# Approximate values from a learned model

crystal; space group; case; method; remark; result
LaS on GaN(000-1); -; -; ML-r²SCAN with HSE06 band edges; this method failed a lab check; Ec − EF at the interface 1.36 eV
AsCuO4Rb; Imma; -; ML-DFT (r2SCAN); without LO-TO splitting; highest Γ-point phonon frequency 877 cm^-1
crystalline MoTiN2 gate on HfSiO4, with 2 interfacial O atoms per nm²; -; -; ML-DFT (r2SCAN); a learned potential made the glass; work of separation with slabs frozen at the interface geometry 2.17 J/m²
B2Ba3Ge3O12(10-10); P31m; -; ML-DFT (r2SCAN); -; surface energy 0.86 J/m²
Fr2ZnBr4 (francium zinc bromide); P2_1/m; -; ML-r²SCAN+rVV10; -; modulus of rigidity (G) 5.2 GPa
Co4Ni3; R-3m; Ni migration by the interstitial mechanism, path: the easiest; ML-r²SCAN on a learned potential's paths; -; barrier height for migration 0.39 eV
monolayer TiS3 on Ru(0001); -; -; ML-r²SCAN+rVV10 with HSE06 band edges; this method failed a lab check; Ec − EF at the interface 0.09 eV
Ag-Zn-Ga compound Ag7Zn2Ga2; Imm2; (051) face; ML-DFT (r2SCAN); -; surface energy 0.88 J/m²